Estimates, from a fitted model

# ML-estimated refractive index; ML-estimated bulk modulus [gigapascals]
TlN₀.₉₄As₀.₀₆O₃, 1.8 19.7
Mg₀.₄Mn₀.₆GeN₂, 2.3 161
PbH4SO6, 1.7 35.7
TiSiO4, 2.0 173
Br₂H₂O₇Sr, 1.7 32.4
Ca₂CuF₆, 1.5 79
YI₃O₉, 2.0 45.6
Sc₄Cr₃Co₃W₂O₂₁, 2.3 162
Gd₂W₅O₁₈ (Pbcn, orthorhombic), 2.0 69
La₅C₂F₉, 2.0 85
Ba₄Y₂AsPO₄, 2.6 64
Ba₃Al₂I₁₂, 2.0 13.5
InW₂I₅, 2.7 17.7
K₂Sb₄O₁₁, 1.8 107
AgZn₄TaO₇, 2.0 135
Na₆Se₂ClO₈F, 1.5 37.3